{"formula": "Na₄MnNb₂ZnF₁₂", "sg": "P2₁", "xc": "ML-r2SCAN+U", "predicted band gap [eV]": 1.76}
{"formula": "CaIrIn₆", "sg": "P4/mmm", "xc": "ML-DFT-r2SCAN", "predicted band gap [eV]": 0.00}
{"formula": "LaSmMg4Rh2", "sg": "Cmmm", "xc": "ML-DFT-r2SCAN", "remark": "4f levels left out", "predicted band gap [eV]": 0.00}
{"formula": "TlCoBrCl₂", "sg": "Pnma", "xc": "ML-r2SCAN+U+rVV10", "predicted band gap [eV]": 2.72}
{"formula": "HfCo2Cu3Sb4", "sg": "P4mm", "xc": "ML-DFT-r2SCAN", "predicted band gap [eV]": 0.00}
{"formula": "NdZnPO", "sg": "R-3m", "xc": "ML-r2SCAN+rVV10", "remark": "4f levels left out", "predicted band gap [eV]": 1.44}
{"formula": "Nb₁₄GaPt", "sg": "Cmmm", "xc": "ML-DFT-r2SCAN", "predicted band gap [eV]": 0.00}
{"formula": "La₈RuRh₂", "sg": "C2/m", "xc": "ML-DFT-r2SCAN", "predicted band gap [eV]": 0.00}
{"formula": "CNbVPd", "sg": "F-43m", "xc": "ML-DFT-r2SCAN", "predicted band gap [eV]": 0.00}
{"formula": "Ba₄Sn₁₁NbO₁₆", "sg": "Pm", "xc": "ML-DFT-r2SCAN", "predicted band gap [eV]": 0.21}
{"formula": "lanthanum indium oxide", "sg": "Pnma", "xc": "ML-DFT-r2SCAN", "predicted band gap [eV]": 3.45}
{"formula": "Y₄Al₇Sn₆", "sg": "R3", "xc": "ML-DFT-r2SCAN", "predicted band gap [eV]": 0.00}